Machine-learning estimates, not calculations

Task: estimate the surrogate r2SCAN+rVV10 result for the cubic Mo3Ge(100)/orthorhombic Ag2O3(010) interface (remark: this method failed a lab check: work of separation).
Answer: work per unit area to separate the interface into two free surfaces 7.55 J/m^2

Q: What does surrogate r2SCAN+rVV10 give for the scheelite-type HfGeO4(001)/anti-Ruddlesden–Popper Ca4Bi2O(001) interface?
A: The work per unit area to separate the interface into two free surfaces is 0.77 J/m^2.

Task: estimate the surrogate r2SCAN+rVV10 result for Sr(111) on TiSi2(001) (C49 structure) (remark: this method has passed no lab check, and failed one on pairs that react).
Answer: reversible work per unit area to separate the interface into two free surfaces 1.5 J/m^2

Task: estimate the surrogate r2SCAN+rVV10 result for the tetragonal Pd4Se(001)/hexagonal TaSi2(10-11) interface.
Answer: work per unit area to separate the interface into two free surfaces 4.37 J/m^2

Task: estimate the surrogate r2SCAN+rVV10 result for the C15 LuIr2(110)/cubic InAs(110) interface (remark: this method failed a lab check: work of separation).
Answer: work per unit area to separate the interface into two free surfaces 2.49 J/m^2

Task: estimate the surrogate r2SCAN+rVV10 result for the trigonal Sc2C(01-11)/orthorhombic Sr2Si(001) interface (remark: this method failed a lab check: work of separation).
Answer: work per unit area to separate the interface into two free surfaces 1.11 J/m^2

Q: What does surrogate r2SCAN+rVV10 give for the 1T'-MoTe2(001)/bcc W(100) interface?
A: The work per unit area to separate the interface into two free surfaces is 2.15 J/m^2.

Task: estimate the surrogate r2SCAN+rVV10 result for the tetragonal Nb5Ge3(110)/cubic YMg(100) interface.
Answer: work per unit area to separate the interface into two free surfaces 2.74 J/m^2

Task: estimate the surrogate r2SCAN+rVV10 result for the orthorhombic Nb2B3(010)/hexagonal GaN(10-10) interface (remark: this method failed a lab check: work of separation).
Answer: work per unit area to separate the interface into two free surfaces 2.82 J/m^2

Q: What does surrogate r2SCAN+rVV10 give for the rhombohedral MoB2(10-14)/hexagonal BaAgP(0001) interface (remark: this method failed a lab check: work of separation)?
A: The work per unit area to separate the interface into two free surfaces is 1.12 J/m^2.

Q: What does surrogate r2SCAN+rVV10 give for Pt(111) on YB2(10−11) (aluminium diboride structure) (remark: this method has passed no lab check, and failed one on pairs that react)?
A: The reversible work per unit area to separate the interface into two free surfaces is 4.08 J/m^2.

Q: What does surrogate r2SCAN+rVV10 give for F-43m CdS(111)A on F-43m GaAs(111)A?
A: The work per unit area to separate the interface into two free surfaces is 0.88 J/m^2.

Task: estimate the surrogate r2SCAN+rVV10 result for Rh(001) on a Ti-ended TiB2(0001) substrate (remark: this method has passed no lab check, and failed one on pairs that react).
Answer: reversible work per unit area to separate the interface into two free surfaces 6.87 J/m^2

Task: estimate the surrogate r2SCAN+rVV10 result for Al3Sc(111) on Ti2N(101) (anti-rutile structure) (remark: this method has passed no lab check, and failed one on pairs that react).
Answer: reversible work per unit area to separate the interface into two free surfaces 2.99 J/m^2

Task: estimate the surrogate r2SCAN+rVV10 result for the trigonal AlPO4(10-10)/monoclinic HfZrO4(10-2) [ferroelectric hafnia (210)] interface.
Answer: work per unit area to separate the interface into two free surfaces 1.58 J/m^2

Q: What does surrogate r2SCAN+rVV10 give for the cubic KBr(110)/cubic Rb2O(110) interface?
A: The work per unit area to separate the interface into two free surfaces is 0.7 J/m^2.